Machine-learning estimates, not calculations

a film of PdCoO₂(0001) on YPt₂(111) was studied in ML-estimated r2SCAN+rVV10, where its work of separation per unit area equals 5.2 J/m^2.

Within ML-estimated r2SCAN+rVV10, a film of Zr₅Te₄(110) on Er₂O₂Se(0001) (remark: this method failed a lab check: work of separation) is found to have a work of separation per unit area of 1 J/m^2.

Pnma LaRhO3(001) on P-43m Cu3NbS4(110) was studied in ML-estimated r2SCAN+rVV10, where its work of separation per unit area equals 1.6 J/m^2.

Within ML-estimated r2SCAN+rVV10, I4/mcm CuAl2(110) on P4/nmm PaAs2(001) is found to have a work of separation per unit area of 1.4 J/m^2.